amorphous Ta83Si17 oxide / ML-DFT (r2SCAN) (remark: a learned potential made the glass) / zero-frequency dielectric constant: 14.9
amorphous Sb61In33Mg6 oxide / ML-DFT (r2SCAN) (remark: a learned potential made the glass) / zero-frequency dielectric constant: 14.8
a-Si–As–Te (48 at.% Si, 18 at.% As and 34 at.% Te) / ML-DFT (r2SCAN) (remark: a learned potential made the glass) / zero-frequency dielectric constant: 12.9
amorphous Ti64B29La7 oxynitride with 31% N / ML-DFT (r2SCAN) (remark: a learned potential made the glass) / zero-frequency dielectric constant: 23.6
a-Hf-Zr-O-N (cation ratio Hf:Zr = 82:18, N/(N+O) = 0.38) / ML-DFT (r2SCAN) (remark: a learned potential made the glass) / zero-frequency dielectric constant: 24.9
a-SiAlTiZrOx (Si:Al:Ti:Zr = 66:21:10:3) / ML-DFT (r2SCAN) (remark: a learned potential made the glass) / zero-frequency dielectric constant: 5.31
amorphous Zr50Zn33Si17 oxide / ML-DFT (r2SCAN) (remark: a learned potential made the glass) / zero-frequency dielectric constant: 16.8
amorphous titanium aluminum oxide (Al/(Ti+Al) = 0.23) / ML-DFT (r2SCAN) (remark: a learned potential made the glass) / zero-frequency dielectric constant: 24.6